BaZn₄O₅ [I-4] was studied in ML-DFT-r2SCAN, where its estimated Eg equals 1.55 eV.

Sc₂InGa₈ [P4/mmm] was studied in ML-DFT-r2SCAN, where its compression modulus equals 73 GPa.

Within ML-DFT-r2SCAN, LiEuF₃ [Pm-3m] is found to have an ε_inf of 2.82.

Within ML-r2SCAN+rVV10, amorphous Hf45Fe43Zr12 oxide (remark: a learned potential made the glass) is found to have a gravimetric density of 7.48 g/cm^3.

Within ML-r2SCAN+rVV10, B3N3H12 [Pbcm] is found to have a modulus of rigidity of 8.5 GPa.

Within ML-DFT-r2SCAN, the (100) surface plane of Zn₃MoO₆ [P2₁/c] is found to have an ionization potential of 6.85 eV.

Within ML-r2SCAN with HSE06 band edges, an In interstitial in In₂AlN₃ [Imm2] (at the chemical potential limit most favorable to the defect) (remark: further charges may be stable) is found to have a defect formation energy at mid-gap of 3.64 eV.

Within ML-DFT-r2SCAN, MgPtTeO₆ [P-31c] is found to have an electron band mass of 1.50 mₑ.

The (010) surface of Sc3VO7 [C2221] (from the bulk band edges) was studied in ML-DFT-HSE06, where its ionization potential equals 7.71 eV.

K₂UTiO₆ [I4/mmm] was studied in ML-r2SCAN+U, where its effective mass (holes) equals 2.29 mₑ.

Within ML-DFT-r2SCAN, Ru and Fe on each other's sites in Ta15Fe7RuW12 [Pm] (charge: 0) is found to have an energy required to interchange two atoms on nearby lattice sites of -0.30 eV.

the tantalum nitride–germanium(001) interface was studied in ML-DFT-r2SCAN, where its energy per unit interface area equals -0.15 J m⁻².

Y₆BeI₁₂ [P-1] was studied in ML-r2SCAN+D4, where its modulus of rigidity equals 11.8 GPa.

a disilicon dinitride oxide (110) (Cmc2₁)/ScPdSb(100) (F-43m) junction was studied in ML-r2SCAN+rVV10 (remark: this method failed a lab check), where its ideal work of separation (W_sep) equals 1.53 J m⁻².

Within ML-HSE06 on a learned potential's paths, Ca migration by the vacancy mechanism in CaNiO2 [Cmcm] (charge: 2, path: the easiest) is found to have an Em of 1.10 eV.

The (010) surface plane of orthorhombic BaCu₂Se₂ was studied in ML-DFT-r2SCAN, where its ionization potential equals 3.91 eV.